Approximate values: calculated results with some random noise added.

Approximate HSE E_bind for neutral defects (positive means attraction) for fluorine substituting for nitrogen next to a gallium vacancy defect in GaN: about 5.52 eV.
With approximate r2SCAN+rVV10, the work per unit area to separate the interface into two free surfaces for Fm-3m LaSe(100) on R-3m KLaTe2(10-14) (remark: this method failed a lab check: work of separation) is 0.6 J m⁻².
The approximate r2SCAN+rVV10 with HSE06 band edges result for the valence band offset (WS2 relative to ZrSSe) of the 2D heterostructure ZrSSe/WS2 (remark: this method failed a lab check: barrier for holes) is 0.87 eV.
According to approximate r²SCAN, the grain-boundary segregation free energy ΔG_seg for Co alloyed with Zn (T = 550 K) equals -0.26 eV.
The approximate HSE (−/0) charge transition level above the VBM for magnesium substituting for silicon next to nitrogen substituting for oxygen in quartz (SiO2) (P3_221) (remark: Mg_Si–N_O can rearrange into a lower defect) is 3.4 eV.
Based on approximate r2SCAN+rVV10 with HSE06 band edges, the conduction band offset (Cu2GeSe3 relative to LaInO3) for Cc Cu2GeSe3(010) on Pnma LaInO3(100) is estimated at -1.5 eV.
For a system consisting of silicon substituting for hafnium next to an oxygen vacancy defect in baddeleyite-type HfO2 (remark: some electrons of Si_Hf(-2) may be the host's own), the approximate r²SCAN E_bind for Si_Hf²⁻ + Vac_O⁰ ⇌ (Si_Hf-Vac_O)²⁻ (positive means attraction) is 0.89 eV.
Note on Fd-3m La2Hf2O7(110) with a Pm-3m SrTiO3(110) overlayer: conduction band offset (SrTiO3 relative to La2Hf2O7) with approximate r2SCAN+rVV10 with HSE06 band edges is about -2.9 eV.
